Within ML-DFT-r2SCAN, CoFeRhTi (Pmmm) is found to have a volume of 13 Å³/atom. Within ML-DFT-r2SCAN, Co2GaHo6 (Immm) is found to have an elastic constant (C33) of 100 GPa.